These calculated values have been blurred a little, so none is exact.

Question: For the Ga0.1875Al0.8125As/In0.5625Al0.4375As0.125P0.875 interface (substrate: GaAs(001)), what is the VBO (first layer − the second layer) in approximate HSE06 with spin–orbit coupling? Answer: 0.28 eV.
System: the Al–Si complex (Al_{Si}–Si_{N}) in β-Si3N4; functional: approximate PBE0; pairing energy for Al_{Si}^- + Si_{N}^+ ⇌ (Al_{Si}–Si_{N})^0 (> 0 is attractive): 0.02 eV.
We consider Hg0.6875Mg0.3125Se/ZnTe on ZnTe(110), for which the approximate HSE06 with spin–orbit coupling VBO (first layer − the second layer) is about -0.56 eV.
When the Ho/InGaP2 (110) contact (remark: this method failed a lab check: a barrier's change between two contacts on one III–V crystal; this method failed a lab check: a barrier's change between two nitrides or other such compounds on Si or Ge; 4f levels left out) is treated with approximate r²SCAN with HSE06 band edges, the ΦBp is about 0.5 eV.
Approximate r2SCAN | migration of the Ag_{Cu}–V_{Cu} pair in Cu | diffusion activation energy Q | about 1.4 eV
The approximate HSE06 number for the pairing energy for neutral pair from neutral constituents (> 0 is attractive) of F on O's site next to interstitial H in monoclinic ZrO2 (P21/c) is 2.69 eV.
